Calculated results with some random noise added

An interstitial N atom in the first coordination shell of substitutional Bi on the Si site in c-Si was studied in approximate HSE06, where its location of ε(+2/+1) above the valence band edge equals -0.18 eV.